# Estimates from a network trained on simulations for known or invented materials (not simulated directly)

## YPd5P2 (space group Immm)
ML-r2SCAN meta-GGA results
B0: 154 GPa